Estimates, from a fitted model

# ML-estimated band gap [electron volts]; ML-estimated Young modulus [GPa]; ML-estimated volume per atom V₀ [Å³/atom]; ML-estimated highest phonon frequency [cm⁻¹]; ML-estimated temperature of fusion [kelvin]
Ba0.15Sr0.85PbO3 = 1.8, 130, 14.74, 617, 1651
MnCs2F9 = 2.4, 14, 18.03, 662, 446
AgCd2Se10P = 1.8, 31, 26.8, 416, 786
CsCeZn0.25Cd0.75Se3 = 2.4, 34, 32.6, 231, 1405
Mg0.9Sr0.1O = 7.0, 250, 10.19, 589, 2438
Ge0.06Sn0.94Bi2Te4 = 0.18, 47, 32.5, 142, 857
K2Ga3CuSe5.7S0.3 = 1.8, 41, 26.2, 325, 1077
Ga2Al2BaO7 = 5.3, 110, 14.27, 913, 1961
Zn0.93Na0.07O = 3.2, 100, 12.25, 589, 1863
K2PtN0.06C1.94 (space group P-3m1) = 1.8, 46, 24.0, 1957, 1184
Cr4Gd2S15 = 1.0, 68, 19.71, 470, 1170
Sr0.94Ba0.06Al2Si2O8 = 7.1, 110, 13.57, 1098, 1910
GaN0.92As0.08 = 2.6, 260, 12.12, 680, 2037
Mg0.7Cu0.3Ru2O5 = 0.45, 190, 10.65, 753, 1558
SeF4 = 5.9, 18, 15.68, 756, 250
Rb0.5K1.5Se = 2.3, 21, 38.3, 131, 1068
Ge0.1Pb0.9S = 0.8, 57, 26.1, 165, 1138
B2O2.88Te0.12 = 4.7, 90, 10.70, 1667, 890
Ba3GeBi2Se8 = 0.9, 48, 30.2, 251, 1258
Sn0.99Ge0.01S = 1.1, 50, 24.4, 281, 1085
Ta1.5Nb0.5P4O15 = 4.0, 100, 14.34, 1301, 1315
AlCs2NaCl6 = 7.1, 28, 28.1, 380, 809
Hf1.35Ti0.65O4 (space group Pbcn, orthorhombic) = 3.6, 240, 11.40, 817, 2222
Ba2Co0.98Cu0.02WO6 = 2.5, 160, 13.27, 815, 2012